Estimates from a network trained on simulations for real and hypothetical materials (not calculations)

amorphous 44.4Sc2O3-26.5Al2O3-17.1SiO2-12TiO2 (mol%) by ML-r2SCAN meta-GGA (remark: a learned potential made the glass) -> formation energy -3.36 eV/atom
Ca4Bi2N [I4/mmm], (112) surface by ML-BEEF-vdW, on RPBE's structures -> adsorption energy of H by BEEF-vdW -0.49 eV
a-Sb31Se38Te31 by ML-r²SCAN+rVV10 (remark: a learned potential made the glass) -> density 5.49 g/cm³
monolayer BiOI contacted by Cd(0001) by ML-r²SCAN+rVV10 with HSE06 band edges (remark: this method failed a lab check) -> electron barrier -0.49 eV
RbMgH3 [Pm-3m, cubic] by ML-r2SCAN meta-GGA (remark: without LO-TO splitting) -> highest zone-center phonon 1093 cm-1
amorphous 80.2ZrO2-19.8Ga2O3 (mol%) by ML-r2SCAN meta-GGA (remark: a learned potential made the glass) -> static dielectric constant 19.7
amorphous In40As31Ge29 oxide by ML-r²SCAN+rVV10 (remark: a learned potential made the glass) -> Young's modulus 76 GPa
ZrMo4O14 (001) [P-1, triclinic] by ML-r2SCAN meta-GGA -> ionization potential 8.53 eV
SrNiCuMg [P-6m2, hexagonal] by ML-r2SCAN meta-GGA -> plasma frequency 4.82 eV
Cs2TeBr6(100)/In2S3(001) interface by ML-r²SCAN+rVV10 with HSE06 band edges -> valence offset (film less substrate) -0.15 eV
Ag(001) on CeO2(111) (fluorite structure) by ML-r²SCAN+rVV10 with HSE06 band edges -> electron barrier 0.83 eV
RuMo2Se4 [P-1, triclinic], Cl incorporated on the Se sublattice by ML-DD-RSH-CAM (remark: further charges may be stable) -> transition level above valence band (+1/0) 0.82 eV
Ta2TiNbBi3O14 [P-3m1, trigonal], at 300 K by ML-r2SCAN meta-GGA -> isotopically pure lattice thermal conductivity 1.59 W/(m K)
Sc3Ni3Al2Te [P4/nmm] by ML-r2SCAN meta-GGA -> plasma frequency 3.22 eV
R-3m GeSb2Te4(0001) on Fm-3m PbF2(111) by ML-r²SCAN+rVV10 (remark: this method failed a lab check) -> work of separation 0.29 J/m²
ZnO/Mg0.125Cd0.1875Zn0.6875O heterojunction, (10−10) orientation, at the in-plane lattice constant of In0.25Al0.75N by ML-HSE06+SOC (remark: this method failed a lab check) -> hole barrier from the first layer into the second 0.03 eV
Li2ZnF4 [P4122] by ML-HSE06 hybrid DFT -> predicted band gap 7.76 eV
amorphous Al62As22Sr16 oxide by an ML model of a learned potential -> density 3.39 g/cm³
CaMg2/ZnS(001) interface by ML-r²SCAN with HSE06 band edges (remark: this method failed a lab check) -> electron barrier 0.69 eV
CoNi6Zn [P4/mmm, tetragonal] by ML-r2SCAN meta-GGA -> bulk modulus 205 GPa
MgSAl2O6 [Cm, monoclinic] by ML-HSE06 hybrid DFT -> predicted band gap 5.73 eV
Ba13B66 [P42mc] by ML-r²SCAN+rVV10 -> formation energy -0.44 eV/atom
GaAs/InxAl1−xAs (x = 0.3125) heterojunction, (001) orientation, at the in-plane lattice constant of AlAs0.5625P0.4375 by ML-HSE06+SOC (remark: this method failed a lab check) -> hole barrier from the first layer into the second 0.24 eV
MgAl2O4 (100) [Fd-3m, cubic] by an ML model of the study of adsorption in HSE06+D4 (starting from r²SCAN's structures) -> adsorption energy of NH3 by HSE06+D4 -1.39 eV